Crystal & Space group & System & Theory & Remark & Result \\
\hline
BiAl0.5Sc0.5O3/Ba0.5Pb0.5Sn0.25Ti0.75O3 on CaSnO3(001) & - & - & an ML model of a dielectric-dependent hybrid+SOC & this method failed a lab check & ΔE$_v$ (first layer relative to the second layer) 0.1 eV \\
bilayer SnCrSe5 & - & - & ML-r²SCAN+rVV10 & this method failed a lab check & ideal work of separation 0.34 J/m^2 \\
P42/mnm TaO2(100) on I4/mcm KN3(112) & - & - & ML-r²SCAN+rVV10 & this method failed a lab check & work of separation W$_{sep}$ 0.9 J/m^2 \\
Pr$_3$BiC & Pm$\bar{3}$m & - & ML-r2SCAN meta-GGA & - & bulk resistivity at room temperature 60 μΩ·cm \\
Fe (110)/single-layer GeS junction & - & - & ML-r²SCAN+rVV10 & - & unrelaxed work of adhesion 3.3 J/m^2 \\
CoRuAs & P$\bar{6}$2m & (21$\bar{3}$0) facet & ML-r2SCAN meta-GGA & - & energy of adsorption of NH$_3$ (r²SCAN meta-GGA) -1.0 eV \\
BiS$_2$ & C2/m & thulium atom occupying a bismuth lattice site (Tm$_{Bi}$) & an ML model of the study of a defect (r²SCAN+rVV10, against HSE06's band edges) & further charges may be stable & ΔE$_f$ of the defect at midgap under optimal growth conditions for its formation 0.5 eV \\
Ca$_3$Al$_3$NbSn$_2$O$_{14}$ & P321 & - & ML-DD-RSH-CAM with spin-orbit coupling & - & predicted band-gap energy 7.0 eV \\
LaCrSi$_2$ & Cmcm & - & ML-r2SCAN meta-GGA & - & predicted band-gap energy 0.0 eV \\
glassy Y$_{0.51}$Si$_{0.33}$Ta$_{0.16}$O$_{1.82}$ & - & - & an ML model of a learned potential & - & density (d) 4.9 g/cm³ \\
AgMo$_2$SbO$_8$ & P$\bar{1}$ & - & ML-r2SCAN meta-GGA & - & electron effective mass 3 m0 \\
CuCa$_4$S$_8$ & P6$_3$/m & - & ML-r²SCAN+rVV10 & - & E$_{form}$ -1.4 eV per atom \\